Surrogate-model predictions

monoclinic HfO2, Ba on Hf's site next to La on Hf's site by estimated HSE06 → neutral-state association energy 0.7 eV